ML estimates for materials that may not exist.

ML-DFT-r2SCAN run on tetragonal Y5As4P [I4/m] finished: hyperbolic window width = 0.000 eV